Estimated by a model fitted to DFT

With estimated r²SCAN+rVV10, we obtain for VRh3(100) covered by Mo(111) a work of separation per unit area of 4.97 J/m2.
Calculations on ZnAl2Te4(100) covered by cubic SrZrO3(110) with estimated r²SCAN+rVV10 yield a work of separation per unit area of 0.29 J/m2.
Calculations on Ru(10-11) covered by LaMg3(111) with estimated r²SCAN+rVV10 yield a work of separation per unit area of 3.37 J/m2.
With estimated r²SCAN+rVV10, we obtain for Sn(101) covered by Ni3C(01-12) a work of separation per unit area of 3.17 J/m2.
Calculations on Ag2SO4(011) covered by SnO2(100) with estimated r²SCAN+rVV10 yield a work of separation per unit area of 0.83 J/m2.
With estimated r²SCAN+rVV10, we obtain for Fe(110) covered by Cu3Sn(021) a work of separation per unit area of 3.07 J/m2.
Calculations on CaAg(111) covered by SrAg5(10-10) with estimated r²SCAN+rVV10 yield a work of separation per unit area of 1.72 J/m2.
Calculations on P6/mmm ZrB2(10-11) on Fm-3m VN(100) with estimated r²SCAN+rVV10 yield a work of separation per unit area of 2.72 J/m2.
With estimated r²SCAN+rVV10, we obtain for a Pt(111)/ZrC(110) (rock salt type) stack (remark: this method has passed no lab check, and failed one on pairs that react) an interface separation energy of 4.92 J/m2.
Calculations on cubic La(100) covered by SiTe2(01-11) with estimated r²SCAN+rVV10 yield a work of separation per unit area of 2.53 J/m2.
Calculations on LuNiSb(110) covered by Dy(0001) with estimated r²SCAN+rVV10 (remark: this method failed a lab check: work of separation) yield a work of separation per unit area of 2.32 J/m2.
With estimated r²SCAN+rVV10, we obtain for KMgH3(110) covered by Co2MnSi(110) (remark: this method failed a lab check: work of separation) a work of separation per unit area of 1.62 J/m2.
Calculations on CdSnAs2(110) covered by V8N(110) with estimated r²SCAN+rVV10 (remark: this method failed a lab check: work of separation) yield a work of separation per unit area of 2.74 J/m2.
With estimated r²SCAN+rVV10, we obtain for Pm-3m ThRh3(110) on I-42d CdGeAs2(101) (remark: this method failed a lab check: work of separation) a work of separation per unit area of 3.19 J/m2.
With estimated r²SCAN+rVV10, we obtain for Yb(100) covered by LaRh(010) a work of separation per unit area of 1.45 J/m2.
Calculations on Rb2O(110) covered by Tc(0001) with estimated r²SCAN+rVV10 (remark: this method failed a lab check: work of separation) yield a work of separation per unit area of 1.31 J/m2.
Calculations on I41/amd ThCl4(101) on F-43m TiPtGe(110) with estimated r²SCAN+rVV10 yield a work of separation per unit area of 0.91 J/m2.
Calculations on Ba2ZrO4(110) covered by Pt(100) with estimated r²SCAN+rVV10 (remark: this method failed a lab check: work of separation) yield a work of separation per unit area of 1.56 J/m2.
Calculations on ThRh3(110) covered by BaMoO3(100) with estimated r²SCAN+rVV10 yield a work of separation per unit area of 2.52 J/m2.
With estimated r²SCAN+rVV10, we obtain for TiPtSn(110) covered by ZnCl2(010) a work of separation per unit area of 1.25 J/m2.
Calculations on F-43m CdS(100) on Fm-3m SrS(100) with estimated r²SCAN+rVV10 yield a work of separation per unit area of 0.8 J/m2.
With estimated r²SCAN+rVV10, we obtain for a NiAl(110)/HfSi(210) (FeB type) stack (remark: this method has passed no lab check, and failed one on pairs that react) an interface separation energy of 2.89 J/m2.
With estimated r²SCAN+rVV10, we obtain for NaCl(110) covered by LaRu2(110) (remark: this method failed a lab check: work of separation) a work of separation per unit area of 0.81 J/m2.
Calculations on P63/mmc C(0001) on Pnnm In4Se3(100) with estimated r²SCAN+rVV10 (remark: this method failed a lab check: work of separation) yield a work of separation per unit area of 0.3 J/m2.
With estimated r²SCAN+rVV10, we obtain for Cu(100) covered by YB4(110) a work of separation per unit area of 3.21 J/m2.
With estimated r²SCAN+rVV10, we obtain for BaCu2O2(100) covered by TiAl(101) (remark: this method failed a lab check: work of separation) a work of separation per unit area of 2.1 J/m2.
With estimated r²SCAN+rVV10, we obtain for CoAl2O4(100) covered by PbS(100) a work of separation per unit area of 1.37 J/m2.
With estimated r²SCAN+rVV10, we obtain for LaSF(101) covered by SrZnO2(001) a work of separation per unit area of 1.83 J/m2.
Calculations on I4/mmm Pt2Si(101) on Cmcm YGe3(001) with estimated r²SCAN+rVV10 yield a work of separation per unit area of 2.65 J/m2.
Calculations on β-W(111) covered by NbAs(101) with estimated r²SCAN+rVV10 yield a work of separation per unit area of 4.65 J/m2.
With estimated r²SCAN+rVV10, we obtain for CuRhO2(01-12) covered by GdNbO4(110) a work of separation per unit area of 1.24 J/m2.
Calculations on Fm-3m Rh(100) on I4/m Ba2CaWO6(001) with estimated r²SCAN+rVV10 (remark: this method failed a lab check: work of separation) yield a work of separation per unit area of 1.56 J/m2.